Properties predicted by machine learning for materials that may not exist (not first-principles results)

BaNi2(AsO4)2 in R-3, (01-15) surface, from the bulk band edges by ML-hybrid DFT (HSE06) → ionization potential 8.4 eV
Mn in I-43m, dilute Sc solute by ML-DFT (r2SCAN) → heat of solution from its element -0.3 eV
Cs2Hf3O6(O2) in P21/m, (100) surface by ML-DFT (r2SCAN) → ionization potential 3.0 eV
orthorhombic ordered Mg0.25Zn0.75O in Pmn21, Ni_Mg defect by ML-DD-RSH-CAM (remark: further charges may be stable) → transition level above valence band (0/-1) 5.1 eV